Estimates for ideal, clean interfaces

I4/mcm Ta2Si(112) on P63/mmc Ru(10-11)
functional: ML-r2SCAN+rVV10
work of separation: 5.37 J/m²